Surrogate-model predictions

The nearest-neighbour pair of K at a site normally held by Hf and In occupying one Hf site in ferroelectric orthorhombic HfO2 was studied in surrogate HSE06, where its stabilization energy of the pair in In_Hf(-1) + K_Hf(-1) → In_Hf–K_Hf(-2) equals 0.37 eV.